Machine-learning estimates, not calculations

| crystal | symmetry | case | functional | remark | result |
|---|---|---|---|---|---|
| C | Fd-3m | interstitial F next to interstitial H | ML-predicted HSE06 | shallow levels aren't counted | (2-/-) CTL above the VBM 5.04 eV |
| zincblende GaAs | F-43m | Ge_Ga-As_i | ML-HSE06 | shallow levels aren't counted | (0/+) CTL above the VBM 0.43 eV |
| ordered Hf0.5Zr0.5O2 | Pc | Al_Zr-Fe_Zr, atomically ordered alloy | ML-estimated HSE06 | shallow levels aren't counted | (3-/2-) CTL above the VBM 3.37 eV |
| 2H-MoS2 | P63/mmc | Li_Mo-H_i | ML-estimated HSE06 | shallow levels aren't counted | (-/0) CTL above the VBM 0.31 eV |
| diamond cubic Si | - | Cl_i-Fe_i | ML-HSE06 | shallow levels aren't counted | (0/+) CTL above the VBM 0.98 eV |
| alpha-quartz SiO2 | P3221 | As on Si's site next to Ca on Si's site | ML-predicted HSE06 | shallow levels aren't counted | (3-/-) CTL above the VBM 6.27 eV |
| zircon-type ZrSiO4 | - | Y_Zr-Li_i | ML-predicted HSE06 | shallow levels aren't counted | (0/+) CTL above the VBM 0.02 eV |
| diamond-cubic Ge | - | Bi_Ge-K_i | ML-HSE06 | shallow levels aren't counted | (0/2+) CTL above the VBM 0.62 eV |